Properties predicted by machine learning for materials that may not exist (not calculations)

[ML-HSE06] SrTh(AlO3)2 (Pmn21): clamped-ion dielectric permittivity ε(∞) = 3.88
[ML-r²SCAN+rVV10] C2/c LiTa3O8(010) on P4/nmm Ta2Se(001) (remark: this method failed a lab check): W_sep = 0.45 J/m2
[ML-r²SCAN+U] Li3Sc2VO6 (P-1), at 300 K: isotopically pure κ_ph = 5.3 W/(m·K)
[ML-r²SCAN+rVV10] C4H7N3O2S (P2/c), (11-1) surface: E_vac − E_VBM = 5.80 eV